Rough figures, taken from calculations and perturbed at random

According to approximate HSE06, a single In atom replacing Si directly beside In substituting for Si in silicon has a stabilization energy of the pair in In_Si(-1) + In_Si(0) → In_Si–In_Si(-1) of 0.33 eV.